Learned estimates of DFT results for materials that may not exist (not first-principles results).

We ran ML-r2SCAN+rVV10 on orthorhombic ZnSiP2 in Pna2_1, orthorhombic and found that its estimated VBM–CBM gap is 1.71 eV. When tetragonal FeCoPd in P4mm, tetragonal is calculated with ML-r2SCAN meta-GGA, the estimated VBM–CBM gap is 0.00 eV.